Rough figures, taken from calculations and perturbed at random

[approximate HSE06] monoclinic HfO2 (space group P21/c), Si at a site normally held by Hf with the Zr-on-Hf substitution as its nearest neighbour: binding energy of the -1 complex = 0.27 eV
[approximate HSE06] monoclinic ZrO2 (space group P21/c), complex of Mg substituting for Zr and a single Cl atom replacing O at nearest-neighbour separation: binding energy for Cl_O(+1) + Mg_Zr(-2) → Cl_O–Mg_Zr(-1) = 2.11 eV
[approximate HSE06] wurtzite GaN (space group P63mc), iron in place of one gallium atom next to lithium in place of one gallium atom: binding energy of the pair in charge state +1 = 0.88 eV
[approximate HSE06] α-quartz SiO2, one S atom in place of a host O atom adjacent to the P_Si substitutional defect: binding energy when E_F lies at the conduction band's bottom = 0.95 eV
[approximate HSE06] silicon, Te on Si's site next to a vacancy of Si (remark: the host may rearrange around v_Si(-2)): binding energy for E_F pinned at the conduction band's bottom = 2.54 eV
[approximate HSE06] beta-Ga2O3 (space group C2/m), Si_Ga-V_Ga pair (remark: the host may rearrange around Si_Ga–v_Ga(+1); Si_Ga–v_Ga can rearrange into a lower defect; v_Ga can rearrange into a lower defect): fixed-charge binding energy for Si_Ga(+1) + v_Ga(0) → Si_Ga–v_Ga(+1) = 0.58 eV
[approximate HSE06] 4H-SiC, N substituting for C and the F-on-C substitution on neighbouring sites: binding energy evaluated at the conduction band's bottom = 1.45 eV